Approximate values from a learned model for materials that may not exist (not first-principles results)

ML-r2SCAN+rVV10 predicts that CsGeBr3 [P4/mbm] has an average electron effective mass of 0.198 m_0.
ML-HSE06 with spin-orbit coupling where it matters, over all directions gives C24H18Cl2N4O2 [P-1] an average electron effective mass of 5.5 m_0.